Estimated by a model fitted to DFT

## ZrO2 (space group P42/nmc), mobile interstitial Nb with charge +4, tetragonal
ML-predicted r2SCAN results
diffusion barrier: 2.67 eV

## hcp Ru, I_Ru–V_Ru pair
ML-predicted r2SCAN results
diffusion barrier: 2.35 eV

## ZrSiO4 (space group I41/amd), Ge migration by the interstitial mechanism, zircon-type, charge +4
ML-predicted r2SCAN results
migration energy: 1.05 eV

## tetragonal SrTiO3, Al interstitial with charge +3
ML-estimated HSE06 results
migration barrier: 1.25 eV

## GaAs (space group F-43m), Si_i in charge state +4, zinc-blende
estimated r2SCAN results
kinetic barrier to long-range diffusion: 1.63 eV

## CaF2 (space group Fm-3m), interstitial yttrium diffusion, fluorite-type, charge +3
surrogate r2SCAN results
energy barrier for diffusion (excluding formation): 2.77 eV

## HfZrO4, Fe(i) in the +2 charge state, ordered ferroelectric
ML-HSE06 results
kinetic barrier to long-range diffusion: 2.36 eV

## GeO2, Nb_i carrying total charge +3, α-quartz
ML-predicted HSE06 results
migration energy: 1.56 eV

## WS2, interstitially diffusing Nb with charge 0, bulk 2H
ML-r2SCAN results
migration enthalpy: 1.43 eV

## ZnSe (space group F-43m), Ru on interstitial sites [+4], zinc-blende
ML-HSE06 results
migration energy: 1.5 eV

## TiN, Ga on the N site paired with a N vacancy, rock-salt
ML-predicted r2SCAN results
hopping barrier for long-range diffusion: 3.56 eV

## ZnO, C_Zn–V_Zn pair, q = 0, wurtzite
surrogate r2SCAN results
kinetic barrier to long-range diffusion: 2.66 eV

## SiO2 (space group P3221), As migration by the vacancy mechanism, α-quartz, on O's site, paired with a vacancy of O, charge -1
ML-estimated r2SCAN results
migration enthalpy: 4.63 eV

## rhombohedral LaAlO3, Bi_i in charge state -1
ML-estimated r2SCAN results
migration energy: 0.99 eV

## LiTaO3 (space group R3c), migration of interstitial I, rhombohedral, charge +1
ML-estimated r2SCAN results
diffusion barrier: 1.21 eV

## Y2O3 (space group Ia-3), As(O) diffusing via V(O) with charge +1, bixbyite
surrogate r2SCAN results
kinetic barrier to long-range diffusion: 2.28 eV